Surrogate-model predictions for known or invented materials

Formula  Method  Remark  Energy of formation ΔEf [eV atom⁻¹]
amorphous Ge26Se49S25  ML-r2SCAN+rVV10  a learned potential made the glass  -0.2